Estimates, from a fitted model

# ML-estimated Debye temperature Θ_D [K]; ML-estimated melting point [K]; ML-estimated modulus of rigidity [GPa]; ML-estimated average atomic volume [Å^3]
Ir$_{0.58}$Rh$_{0.36}$S$_{0.4}$Se$_{1.6}$: 250, 1375, 46, 18.56
Nb2.96Zr0.04Ge: 310, 2197, 74, 17.25
Ca$_{0.8}$CrCo$_{1.2}$Ga (No. 216): 320, 1232, 40, 16.49
Ge3NiSm: 310, 1366, 55, 18.03
LiCu$_{3}$Ru$_{4}$S$_{12}$: 350, 1211, 41, 16.19
Zr0.7Ti0.3O2: 570, 2287, 90, 11.28
Pr2CoNiO6: 410, 1751, 63, 11.30
YbNi$_{2}$Si$_{2}$: 350, 1706, 59, 14.78